A fitted model's guesses for real and hypothetical materials (not simulated directly).

Calculations on the (21-31) surface of Sc3Ga5Pd3Pt2 [P-3] with ML-r2SCAN yield a work function of 4.11 eV.

With ML-r2SCAN+rVV10, we obtain for antifluorite Rh$_2$P(100) on top of orthorhombic BaSiN$_2$(010) (remark: this method failed a lab check) a work per unit area to separate the interface into two free surfaces of 0.98 J/m^2.

With ML-r2SCAN, we obtain for the (20-1) Ce$_2$MnO$_2$Te$_2$ surface [C2/m] an E$_{vac}$ − E$_{VBM}$ of 3.34 eV.

Calculations on Sr$_2$CuNb$_5$O$_{10}$ [Pma2] with ML-r2SCAN yield a high-frequency dielectric constant of 8.5.

Calculations on Pa(PO$_4$)F$_2$ [Pmmn] with ML-r2SCAN+rVV10 yield a ΔE$_f$ of -3.27 eV atom⁻¹.

Calculations on amorphous Si–Al–La–O–N (19.4 at.% Si, 15 at.% Al, 6.1 at.% La, 37.5 at.% O and 22 at.% N) with ML-HSE06 (remark: a learned potential made the glass) yield a predicted band gap including tail states of 4.24 eV.

Calculations on TaNb2Ge [I-4] with ML-r2SCAN yield a Drude plasma energy ħΩ_p of 1.71 eV.

Calculations on anti-ThCr2Si2-type La$_2$BiO$_2$(101)/cubic GaAs(100) with ML-r2SCAN+rVV10 with HSE06 band edges (remark: this method failed a lab check) yield an n-type barrier height of 0.84 eV.

With ML-HSE06, we obtain for Cs$_2$RbErO$_3$ [C2/m] (remark: 4f levels left out) a predicted VBM–CBM gap of 3.56 eV.

With ML-r2SCAN+U, we obtain for CoVF$_5$ [C2/c] an electron band mass of 14.6 m_0.

Calculations on monolayer PdS$_2$ on a ZrSiSe electrode with ML-r2SCAN+rVV10 yield a work of adhesion W$_{adh}$ for rigid separation of 0.28 J/m^2.

With an ML model of the study of a defect (r2SCAN, against HSE06's band edges), we obtain for a substitutional Cr impurity at the Sc site in Sc$_2$S$_3$ [Fddd] (remark: further charges may be stable) a defect formation energy E$_f$ (E$_F$ at midgap, most favorable chemical potentials) of 0.24 eV.